Neural-network predictions for possibly hypothetical materials (not simulated directly)

At the ML-r²SCAN+rVV10 with HSE06 band edges level, the As self-interstitial in gallium tin arsenide Ga15SnAs15 (Pm) (remark: further charges may be stable) shows a transition level above valence band (0/-1) of 0.37 eV. According to ML-r2SCAN, Sc3AlGe2Mo2N3 (011) (Pmmm) has a work function of 3.56 eV. According to ML-r²SCAN+rVV10, the KC2F3O3 bilayer (remark: this method failed a lab check) has a work of separation of 0.167 J/m². At the ML-r²SCAN with hybrid band edges level, the Pr2O3–GaN interface (remark: a learned potential made the glass; this method failed a lab check; 4f levels left out) shows an electron barrier of 1.36 eV. At the ML-r2SCAN level, SiO2 covered by CaTi (remark: a learned potential made the glass; this method failed a lab check) shows an effective work function of 2.99 eV. At the ML-r2SCAN level, ZrO2 covered by Au3Ag (remark: a learned potential made the glass) shows a unrelaxed work of separation of 0.57 J/m². According to ML-GW (G0W0@r²SCAN), the zinc vanadium oxide ZnV2O6 (Pbcn) has a predicted band gap of 3.45 eV. According to ML-HSE06, PtSmGeBr7 (C2/m) has an electronic permittivity of 4.29. According to ML-r2SCAN, amorphous Fe33Co28B39 (remark: a learned potential made the glass; the modulus is about 15% above a fully relaxed glass's) has a Young's modulus of 222 GPa. According to ML-r²SCAN+rVV10, the NaTi2O4(OH) bilayer (remark: this method failed a lab check) has a work of separation of 0.502 J/m². According to ML-r2SCAN, Ra8Fe8O19 (Cm) has a mean lattice thermal conductivity with one isotope of each element at 300 K by the Boltzmann equation in r2SCAN of 1.56 W/(m K). According to ML-r2SCAN, amorphous Zr51Sb34Hf15 oxide (remark: a learned potential made the glass) has a static dielectric constant of 18.5. According to an ML model of the study of adsorption in HSE06 (starting from r²SCAN's structures), Sr5GeP2 (011) (P2_12_12_1) has an adsorption energy of O by HSE06 of -1.49 eV. According to ML-r2SCAN, the (311) surface of gold selenide Au3Se4 (Fd-3m) has a work function of 5.34 eV. At the ML-RPBE level, the (10-10) surface of Se (P3121) shows an adsorption energy of OOH by RPBE of 4.60 eV. According to ML-r2SCAN, a-Si0.78Ta0.22O1.61N0.33 (remark: a learned potential made the glass) has a formation energy of -2.52 eV/atom. At the ML-r2SCAN level, a neutral N monovacancy in yttrium hafnium nitride Y4Hf4N9 (Immm) (in the nitrogen-rich limit) shows a formation energy of 3.74 eV. At the ML-r2SCAN level, intermetallic K6InPdPb2 (P3) shows a predicted band gap of 0.00 eV. At the ML-r2SCAN level, YNiSb (Cmcm) shows a bulk modulus of 96 GPa. According to ML-r2SCAN, amorphous Zr57Hf28Ti15 oxide (remark: a learned potential made the glass) has a static dielectric constant of 23.0. According to ML-r2SCAN, a neutral S monovacancy in sodium mercury tin sulfide Na2HgSnS4 (I-4) (in the sulfur-rich limit) has a formation energy of 1.57 eV. At the ML-r²SCAN+rVV10 level, C5H3AgBrNO3Se (C2/c) shows a mean electron effective mass of 3.7 electron masses. According to an ML model of the study of adsorption in HSE06 (starting from r²SCAN's structures), the (101) surface of CaMg3Ge2 (Pnma) has an adsorption energy of Cl by HSE06 of -2.52 eV. According to ML-r²SCAN+rVV10, a-SiO2-B2O3-Al2O3-SrO (molar ratio 65.8:18.1:11:5.2) (remark: a learned potential made the glass) has a Young's modulus of 55 GPa.